At the ML-r2SCAN+rVV10 level, CaSrOTe in P4/nmm shows an estimated E_g (with SOC) of 1.99 eV.

According to ML-HSE06, AgMnF₃ in I4/mmm has an estimated E_g (with SOC) of 3.00 eV.

According to ML-HSE06, Na₂SrCeF₈ in I4̄m2 has an estimated E_g (with SOC) of 4.58 eV.

According to ML-r2SCAN+rVV10, Rb₄Ca₂SnP₄ in Cc has an estimated E_g (with SOC) of 1.28 eV.

At the ML-HSE06 level, C4H3BF2LiSbO4 in Pnma shows an estimated E_g (with SOC) of 5.14 eV.

According to ML-r2SCAN, Hf₄CoIn in I422 has an estimated E_g (with SOC) of 0.00 eV.

According to ML-r2SCAN, Cs₂PtO₂ in I4/mmm has an estimated E_g (with SOC) of 1.37 eV.

At the ML-GW (G₀W₀@r2SCAN) level, YTaO₄ in I4₁/a shows an estimated E_g (with SOC) of 6.80 eV.

According to ML-r2SCAN, Pd2ZnIn in Fm-3m has an estimated E_g (with SOC) of 0.00 eV.

At the ML-r2SCAN+U level, Ra2Sr2CoF11 in C2 shows an estimated E_g (with SOC) of 2.28 eV.

At the ML-r2SCAN level, La₃Au₂Zn₃ in Cmcm shows an estimated E_g (with SOC) of 0.00 eV.

At the ML-r2SCAN level, NaPaSO₆ in Imma shows an estimated E_g (with SOC) of 2.51 eV.

At the ML-r2SCAN level, WMo4Pd5 in P4/mmm shows an estimated E_g (with SOC) of 0.00 eV.

According to ML-r2SCAN, La5Sn3S in P63/mcm has an estimated E_g (with SOC) of 0.00 eV.

According to ML-HSE06, KH₂PO₃Se in Cm has an estimated E_g (with SOC) of 5.10 eV.

According to ML-HSE06, RaSrF₄ in R3̄m has an estimated E_g (with SOC) of 8.25 eV.